Rough figures, taken from calculations and perturbed at random.

In approximate HSE06, the binding energy for neutral defects (positive = bound) associated with In on Ga's site next to Si on As's site in zinc-blende GaAs (F-43m) (remark: In_Ga–Si_As(0) may not be converged) is about 0.13 eV.
We report the approximate HSE06 (VASP, unrelaxed, k points: 2) segregation energy ΔE_seg vs. bulk for As substituting for Ge in the amorphous layer at the Ti0.50(Si,Ge)0.50/Si0.5Ge0.5 interface (site 6, coordinated by 7 Ti, 1 Ge and 1 Si, sample 4) as about -1.35 eV.
With approximate r2SCAN+rVV10 with HSE06 band edges, the p-type Schottky barrier height for P4_2/mnm SnO2(100) covered by Pm-3m NiAl(110) (remark: this method failed a lab check: a barrier's change between two metals on one substrate) is 3.64 eV.
Turning to tellurium occupying Ge or Si lattice sites at the interface of germanium on (001)-oriented silicon (incorporated dose: 1.69x10^14 at/cm2), the approximate HSE06 interface segregation energy E_seg with respect to bulk Ge amounts to about -0.07 eV.
Entry for a nearest-neighbor H_i–Sn_Si pair in α-quartz SiO2 (P3_221, #154): approximate HSE06 binding energy for neutral defects (positive = bound) = 1.4 eV.
The approximate r2SCAN result for the migration barrier ΔEm in all three dimensions (upper limit) of Co migration by the interstitial mechanism in BeO (P63mc, wurtzite, charge +1, unpaired electrons: 2) is 1.9 eV.
The approximate r2SCAN result for the highest saddle-point energy for solute jumps of diffusion of the C_O-Va_O complex in Sc2O3 (Ia-3, #206, bixbyite, q = 0) is 2.60 eV.
Density functional theory with approximate r2SCAN puts the metastable (-/2-) defect level above the top of the valence band for a nearest-neighbor Y_Hf–La_Zr pair in ordered Hf0.5Zr0.5O2 (Pc, #7, chemically ordered alloy) at 0.3 eV.
Checked the approximate PBE0 metastable (4-/5-) defect level above the top of the valence band for a nearest-neighbor O_i–Ta_Hf pair in ordered Hf0.5Zr0.5O2 (Pc, #7, chemically ordered alloy) (remark: the host may rearrange around Ta_Hf–O_i(-4); some electrons of Ta_Hf–O_i(-4) may be the host's own) and got about 5.81 eV.
What does approximate HSE06 give for the metastable (2+/+) defect level below the bottom of the conduction band of a nearest-neighbor H_i–Ta_Zr pair in monoclinic ZrO2? about 0.70 eV.
For reference, the approximate r2SCAN with HSE06 band edges n-type Schottky barrier height for RhSi on a Si(100) substrate, with B segregation (remark: this method failed its lab check) is 0.62 eV.
